Surrogate-model predictions

Q: What does estimated r2SCAN+rVV10 give for ThIr₅(10-10) on a BP(100) substrate (remark: this method failed a lab check: work of separation)?
A: The W_sep is 4.4 J/m2.

Q: What does estimated r2SCAN+rVV10 give for Ni₃Sn₄(100) on an InGaN₂(010) [wurtzite (10-10)] substrate (remark: this method failed a lab check: work of separation)?
A: The W_sep is 2.4 J/m2.

Task: estimate the estimated r2SCAN+rVV10 result for F-43m BN(110) on P4/ncc Sr3SiO5(101).
Answer: W_sep 1.5 J/m2

Task: estimate the estimated r2SCAN+rVV10 result for ZrAl₃(101) on a Pd₃S(111) substrate.
Answer: W_sep 4.4 J/m2

Task: estimate the estimated r2SCAN+rVV10 result for Pt(100) on a GaAs(100) substrate (remark: this method failed a lab check: work of separation).
Answer: W_sep 3.7 J/m2

Q: What does estimated r2SCAN+rVV10 give for YCo₅(10-10) on a BaMg₂Bi₂(10-11) substrate (remark: this method failed a lab check: work of separation)?
A: The W_sep is 1.7 J/m2.

Task: estimate the estimated r2SCAN+rVV10 result for PtCoO₂(0001) on a Pd(111) substrate.
Answer: W_sep 5.1 J/m2

Q: What does estimated r2SCAN+rVV10 give for RuAs₂(010) on a TlCl(110) substrate?
A: The W_sep is 0.6 J/m2.

Q: What does estimated r2SCAN+rVV10 give for LiO(10-12) on a HgI₂(001) substrate?
A: The W_sep is 0.4 J/m2.

Q: What does estimated r2SCAN+rVV10 give for P63/mmc Dy(10-10) on P6/mmm TaB2(10-12)?
A: The W_sep is 3.9 J/m2.

Q: What does estimated r2SCAN+rVV10 give for Cu₃Au(111) bonded to AlF₃(11−20) (remark: this method failed a lab check: a work of adhesion's change between two substrates)?
A: The W_sep is 0.3 J/m2.

Q: What does estimated r2SCAN+rVV10 give for Ti(0001) bonded to Sn-terminated CaSnO₃(010) (remark: this method failed a lab check: a work of adhesion's change between two substrates)?
A: The W_sep is 5.4 J/m2.

Task: estimate the estimated r2SCAN+rVV10 result for MgCu₂(110) on a ScRh₃(111) substrate.
Answer: W_sep 3.3 J/m2

Q: What does estimated r2SCAN+rVV10 give for Ta₂B(101) on a NbB(111) substrate?
A: The W_sep is 7.8 J/m2.

Task: estimate the estimated r2SCAN+rVV10 result for Ag₂O₃(010) on a MgAl₂Se₄(0001) substrate.
Answer: W_sep 0.6 J/m2

Task: estimate the estimated r2SCAN+rVV10 result for Hf₂Si(211) on a CaIn₂P₂(0001) substrate (remark: this method failed a lab check: work of separation).
Answer: W_sep 2.3 J/m2

Q: What does estimated r2SCAN+rVV10 give for I4/mmm In(101) on Pm-3m Ti3AlC(100)?
A: The W_sep is 2.2 J/m2.

Task: estimate the estimated r2SCAN+rVV10 result for Fe₃O₄(110) on a ZnAl₂O₄(110) substrate (remark: this method failed a lab check: work of separation).
Answer: W_sep 4.1 J/m2

Task: estimate the estimated r2SCAN+rVV10 result for P63/mmc Nb2AlC(0001) on Pm-3m PdCu3(100).
Answer: W_sep 4.7 J/m2

Task: estimate the estimated r2SCAN+rVV10 result for PrH₂(111) on an YZn(111) substrate.
Answer: W_sep 1.6 J/m2

Q: What does estimated r2SCAN+rVV10 give for NbIr₃(100) on a LaZn(100) substrate?
A: The W_sep is 4.5 J/m2.

Task: estimate the estimated r2SCAN+rVV10 result for Cd(0001) bonded to ZrN(110) (remark: this method has passed no lab check, and failed one on pairs that react).
Answer: W_sep 2 J/m2

Task: estimate the estimated r2SCAN+rVV10 result for Tl(0001) bonded to TaN-terminated Ta₂N(10−11) (remark: this method has passed no lab check, and failed one on pairs that react).
Answer: W_sep 1.4 J/m2

Q: What does estimated r2SCAN+rVV10 give for TaB₂(10-11) on a Ti₅Al₂C₃(0001) substrate?
A: The W_sep is 4.5 J/m2.